Crystal & Space group & Functional & Result \\
\hline
Zr$_{3}$AgSc$_{2}$ & Pmm2, No. 25 & ML-r2SCAN & elastic stiffness C11 134 GPa \\
LiHMnO$_{3}$ & P2$_{1}$2$_{1}$2$_{1}$, No. 19 & ML-r2SCAN & c$_{V}$(298 K) 0.823 J g⁻¹ K⁻¹ \\
TiHfB$_{2}$O$_{7}$ & C2, No. 5 & ML-r2SCAN & density-of-states mass of conduction electrons 11.1 m₀ \\
Sn$_{2}$PtBa & Cmcm, No. 63 & ML-r2SCAN & 400–700 nm absorption cross section per volume of a sphere in water in the small-particle limit 18.1 μm²/μm³ \\
Zn$_{2}$AgY$_{5}$ & I4/mcm, No. 140 & ML-r2SCAN & width of the energy range where the principal components of Re ε differ in sign 0.000 eV \\
As$_{2}$OsO$_{3}$N & Cmcm, No. 63 & ML-r2SCAN & cohesive energy per atom 4.49 eV atom⁻¹ \\
SnPd$_{2}$Sr & P6$_{3}$/mmc, No. 194 & ML-r2SCAN & theoretical density 7.32 g/cm³ \\
PtSn5Te4 & I4/mmm & ML-HSE06 & predicted band gap including spin-orbit coupling 0.00 eV \\